1. interface of NaTaxSb1−xO3 (x = 0.5) with SrxPb1−xHfO3 (x = 0.5), strained to SrTiO3 (001): an ML model of a dielectric-dependent hybrid+SOC (remark: this method failed a lab check) valence band offset E_v(NaTa0.5Sb0.5O3) − E_v(Sr0.5Pb0.5HfO3) -1.50 eV